the β-AlGaO3/β-AlIn0.25Ga0.75O3 interface (substrate: β-Al1.25Ga0.75O3(−201)) was studied in an ML model of a dielectric-dependent hybrid with spin–orbit coupling (remark: this method failed a lab check), where its conduction band discontinuity ΔEc (positive if higher in β-AlIn0.25Ga0.75O3) equals -0.30 eV.
Within an ML model of a dielectric-dependent hybrid with spin–orbit coupling, the CaZr0.75Ti0.25O3/K0.5Na0.5SbO3 interface (substrate: SrTiO3(001)) (remark: this method failed a lab check) is found to have a conduction band discontinuity ΔEc (positive if higher in K0.5Na0.5SbO3) of -3.16 eV.
Within an ML model of a dielectric-dependent hybrid with spin–orbit coupling, β-Al0.5Ga1.5O3/β-Al0.75In0.5Ga0.75O3 on β-Al1.5Ga0.5O3(010) (remark: this method failed a lab check) is found to have a conduction band discontinuity ΔEc (positive if higher in β-Al0.75In0.5Ga0.75O3) of -0.69 eV.
the β-AlGaO3/β-(Al0.375Ga0.625)2O3 interface (substrate: β-AlIn0.5Ga0.5O3(−201)) was studied in an ML model of a dielectric-dependent hybrid with spin–orbit coupling (remark: this method failed a lab check), where its conduction band discontinuity ΔEc (positive if higher in β-Al0.75Ga1.25O3) equals -0.24 eV.
CaSnO3/SrSnO3 on SrTiO3(001) was studied in an ML model of a dielectric-dependent hybrid with spin–orbit coupling (remark: this method failed a lab check), where its conduction band discontinuity ΔEc (positive if higher in SrSnO3) equals -0.43 eV.
the β-(Al0.375Ga0.625)2O3/β-Al0.75In0.5Ga0.75O3 interface (substrate: β-Al0.25In0.5Ga1.25O3(010)) was studied in an ML model of a dielectric-dependent hybrid with spin–orbit coupling (remark: this method failed a lab check), where its conduction band discontinuity ΔEc (positive if higher in β-Al0.75In0.5Ga0.75O3) equals -0.60 eV.
the β-Al1.5In0.25Ga0.25O3/β-(Al0.625Ga0.375)2O3 interface (substrate: β-Al0.75Ga1.25O3(010)) was studied in an ML model of a dielectric-dependent hybrid with spin–orbit coupling (remark: this method failed a lab check), where its conduction band discontinuity ΔEc (positive if higher in β-Al1.25Ga0.75O3) equals 0.39 eV.
Within an ML model of a dielectric-dependent hybrid with spin–orbit coupling, the LaScO3/LaGa0.5Sc0.5O3 interface (substrate: Ba0.5Sr0.5TiO3(001)) (remark: this method failed a lab check) is found to have a conduction band discontinuity ΔEc (positive if higher in LaGa0.5Sc0.5O3) of 0.34 eV.
the Sr0.5Pb0.5SnO3/SrSnO3 interface (substrate: SrTiO3(001)) was studied in an ML model of a dielectric-dependent hybrid with spin–orbit coupling (remark: this method failed a lab check), where its conduction band discontinuity ΔEc (positive if higher in SrSnO3) equals -0.08 eV.
Within an ML model of a dielectric-dependent hybrid with spin–orbit coupling, the KTaO3/CaHf0.5Ti0.5O3 interface (substrate: KNbO3(001)) (remark: this method failed a lab check) is found to have a conduction band discontinuity ΔEc (positive if higher in CaHf0.5Ti0.5O3) of 1.00 eV.
Within an ML model of a dielectric-dependent hybrid with spin–orbit coupling, the β-Ga2O3/β-(In0.25Ga0.75)2O3 interface (substrate: β-In2O3(−201)) (remark: this method failed a lab check) is found to have a conduction band discontinuity ΔEc (positive if higher in β-In0.5Ga1.5O3) of 0.07 eV.
Within an ML model of a dielectric-dependent hybrid with spin–orbit coupling, BiScO3/Sr0.5Pb0.5Hf0.25Ti0.75O3 on SrZr0.25Hf0.75O3(001) (remark: this method failed a lab check) is found to have a conduction band discontinuity ΔEc (positive if higher in Sr0.5Pb0.5Hf0.25Ti0.75O3) of -0.58 eV.
Within an ML model of a dielectric-dependent hybrid with spin–orbit coupling, KNbO3/CaSn0.5Ge0.5O3 on SrTiO3(001) (remark: this method failed a lab check) is found to have a conduction band discontinuity ΔEc (positive if higher in CaSn0.5Ge0.5O3) of 1.27 eV.
Within an ML model of a dielectric-dependent hybrid with spin–orbit coupling, the β-Al0.75In0.5Ga0.75O3/β-(In0.125Ga0.875)2O3 interface (substrate: β-Al0.75Ga1.25O3(−201)) (remark: this method failed a lab check) is found to have a conduction band discontinuity ΔEc (positive if higher in β-In0.25Ga1.75O3) of -0.20 eV.
Within an ML model of a dielectric-dependent hybrid with spin–orbit coupling, the LaInO3/LaLuO3 interface (substrate: KTaO3(001)) (remark: this method failed a lab check) is found to have a conduction band discontinuity ΔEc (positive if higher in LaLuO3) of 1.92 eV.
the BaTiO3/KNb0.5Sb0.5O3 interface (substrate: SrHfO3(001)) was studied in an ML model of a dielectric-dependent hybrid with spin–orbit coupling (remark: this method failed a lab check), where its conduction band discontinuity ΔEc (positive if higher in KNb0.5Sb0.5O3) equals 0.47 eV.
Within an ML model of a dielectric-dependent hybrid with spin–orbit coupling, La0.5Y0.5InO3/Ba0.5Pb0.5SnO3 on YLuO3(001) (remark: this method failed a lab check) is found to have a conduction band discontinuity ΔEc (positive if higher in Ba0.5Pb0.5SnO3) of -1.84 eV.
the NaTaO3/SrSn0.75Ti0.25O3 interface (substrate: PrScO3(001)) was studied in an ML model of a dielectric-dependent hybrid with spin–orbit coupling (remark: this method failed a lab check), where its conduction band discontinuity ΔEc (positive if higher in SrSn0.75Ti0.25O3) equals 0.78 eV.
Within an ML model of a dielectric-dependent hybrid with spin–orbit coupling, Na0.5Ag0.5NbO3/PbGeS3 on PbHf0.75Sn0.25O3(001) (remark: this method failed a lab check) is found to have a conduction band discontinuity ΔEc (positive if higher in PbGeS3) of -0.16 eV.
Within an ML model of a dielectric-dependent hybrid with spin–orbit coupling, the BaTiO3/YInO3 interface (substrate: La0.5Bi0.5In0.5Lu0.5O3(001)) (remark: this method failed a lab check) is found to have a conduction band discontinuity ΔEc (positive if higher in YInO3) of 1.34 eV.
the β-AlIn0.25Ga0.75O3/β-(Al0.75Ga0.25)2O3 interface (substrate: β-AlIn0.5Ga0.5O3(010)) was studied in an ML model of a dielectric-dependent hybrid with spin–orbit coupling (remark: this method failed a lab check), where its conduction band discontinuity ΔEc (positive if higher in β-Al1.5Ga0.5O3) equals 0.80 eV.
Within an ML model of a dielectric-dependent hybrid with spin–orbit coupling, YScO3/Ba0.5Sr0.5HfO3 on CaHf0.25Ti0.75O3(001) (remark: this method failed a lab check) is found to have a conduction band discontinuity ΔEc (positive if higher in Ba0.5Sr0.5HfO3) of -1.38 eV.
Within an ML model of a dielectric-dependent hybrid with spin–orbit coupling, the KNbO3/La0.5Y0.5Al0.5Lu0.5O3 interface (substrate: PbSnO3(001)) (remark: this method failed a lab check) is found to have a conduction band discontinuity ΔEc (positive if higher in La0.5Y0.5Al0.5Lu0.5O3) of 3.76 eV.
the SrZrO3/AgTaO3 interface (substrate: SrTiO3(001)) was studied in an ML model of a dielectric-dependent hybrid with spin–orbit coupling (remark: this method failed a lab check), where its conduction band discontinuity ΔEc (positive if higher in AgTaO3) equals -1.65 eV.
β-Al1.25Ga0.75O3/β-Al1.25In0.5Ga0.25O3 on β-Ga2O3(010) was studied in an ML model of a dielectric-dependent hybrid with spin–orbit coupling (remark: this method failed a lab check), where its conduction band discontinuity ΔEc (positive if higher in β-Al1.25In0.5Ga0.25O3) equals -0.90 eV.
Within an ML model of a dielectric-dependent hybrid with spin–orbit coupling, LaAl0.25Y0.75O3/SrHfO3 on Ba0.5Pb0.5TiO3(001) (remark: this method failed a lab check) is found to have a conduction band discontinuity ΔEc (positive if higher in SrHfO3) of -0.90 eV.
Within an ML model of a dielectric-dependent hybrid with spin–orbit coupling, BaSnO3/SrZr0.5Hf0.5O3 on SrHfO3(001) (remark: this method failed a lab check) is found to have a conduction band discontinuity ΔEc (positive if higher in SrZr0.5Hf0.5O3) of 3.03 eV.
Within an ML model of a dielectric-dependent hybrid with spin–orbit coupling, the PbSn0.25Ti0.75O3/Ba0.5Pb0.5HfO3 interface (substrate: BaSnO3(001)) (remark: this method failed a lab check) is found to have a conduction band discontinuity ΔEc (positive if higher in Ba0.5Pb0.5HfO3) of 1.61 eV.
Within an ML model of a dielectric-dependent hybrid with spin–orbit coupling, the BaHf0.25Ti0.75O3/BiAl0.25Sc0.75O3 interface (substrate: PbHf0.25Sn0.75O3(001)) (remark: this method failed a lab check) is found to have a conduction band discontinuity ΔEc (positive if higher in BiAl0.25Sc0.75O3) of 0.66 eV.
Within an ML model of a dielectric-dependent hybrid with spin–orbit coupling, the LaAl0.75Sc0.25O3/Ba0.5Pb0.5ZrO3 interface (substrate: PbZr0.5Ti0.5O3(001)) (remark: this method failed a lab check) is found to have a conduction band discontinuity ΔEc (positive if higher in Ba0.5Pb0.5ZrO3) of -1.22 eV.
the BiScO3/LaGa0.25Sc0.75O3 interface (substrate: LaGa0.25Sc0.75O3(001)) was studied in an ML model of a dielectric-dependent hybrid with spin–orbit coupling (remark: this method failed a lab check), where its conduction band discontinuity ΔEc (positive if higher in LaGa0.25Sc0.75O3) equals 2.00 eV.
the BaSnO3/KNbO3 interface (substrate: CaSnO3(001)) was studied in an ML model of a dielectric-dependent hybrid with spin–orbit coupling (remark: this method failed a lab check), where its conduction band discontinuity ΔEc (positive if higher in KNbO3) equals -0.24 eV.